Values estimated by a neural network for real and hypothetical materials:

Q: What does ML-DFT (r2SCAN) give for the (Al_Os + Os_Al) defect complex in AlMn2Os [F-43m, No. 216] (charge: 0)?
A: The E_f (close antisite pair) is 0.61 eV.

Q: What does ML-r2SCAN with HSE06 band edges give for Hf3Rh5 on ZnO(0001) (remark: this method failed a lab check)?
A: The n-SBH is -0.73 eV.

Q: What does an ML model of the study of a defect (r2SCAN+rVV10, against HSE06's band edges) give for Cl(S) in AlGaGe2S4Si2 [Cm, No. 8] (remark: further charges may be stable)?
A: The defect formation energy E_f (EF at midgap, most favorable chemical potentials) is 1.07 eV.

Q: What does ML-DFT (r2SCAN) give for a (101) slab of CaSbSc [P4/nmm, No. 129]?
A: The surface energy is 0.87 J/m².